* amorphous Sb21Se64S15: ML-r2SCAN+rVV10 (remark: a learned potential made the glass) density 4.51 g/cm³
* amorphous Zr70Sc30 oxynitride with 47% N: ML-r2SCAN+rVV10 (remark: a learned potential made the glass) density 5.11 g/cm³
* amorphous Si70La21Al9 oxynitride with 50% N: ML-r2SCAN+rVV10 (remark: a learned potential made the glass) density 3.81 g/cm³
* melt-quenched amorphous Te0.64Ge0.2As0.16: ML-r2SCAN+rVV10 (remark: a learned potential made the glass) density 5.35 g/cm³
* melt-quenched amorphous Al0.41Lu0.37Sr0.22O1.39: ML-r2SCAN+rVV10 (remark: a learned potential made the glass) density 5.80 g/cm³
* amorphous Ge52K38Na6B4 oxide: ML-r2SCAN+rVV10 (remark: a learned potential made the glass) density 3.40 g/cm³
* amorphous Si69Fe25Ca6 oxide: ML-r2SCAN+rVV10 (remark: a learned potential made the glass) density 2.73 g/cm³
* melt-quenched amorphous Al0.75Zr0.14Mg0.11O1.52: ML-r2SCAN+rVV10 (remark: a learned potential made the glass) density 3.54 g/cm³
* melt-quenched amorphous hafnium niobium silicon oxynitride (Nb/(Hf+Nb+Si) = 0.32, Si/(Hf+Nb+Si) = 0.29, N/(N+O) = 0.5): ML-r2SCAN+rVV10 (remark: a learned potential made the glass) density 6.55 g/cm³
* amorphous Co83Zr8Ni9: ML-r2SCAN meta-GGA (remark: a learned potential made the glass) density 8.68 g/cm³
* melt-quenched amorphous Al0.75Nb0.25O1.75: ML-r2SCAN+rVV10 (remark: a learned potential made the glass) density 3.76 g/cm³
* melt-quenched amorphous Ge0.68P0.16In0.16O2: ML-r2SCAN+rVV10 (remark: a learned potential made the glass) density 3.98 g/cm³
* amorphous Al70Nb15Y15 oxynitride with 37% N: ML-r2SCAN+rVV10 (remark: a learned potential made the glass) density 3.93 g/cm³
* melt-quenched amorphous Te0.67Ga0.17Si0.16: ML-r2SCAN+rVV10 (remark: a learned potential made the glass) density 4.87 g/cm³
* a-Co0.84B0.09Si0.07: ML-r2SCAN meta-GGA (remark: a learned potential made the glass) density 8.35 g/cm³
* amorphous Ge15Sb15Sn9S61: ML-r2SCAN+rVV10 (remark: a learned potential made the glass) density 3.62 g/cm³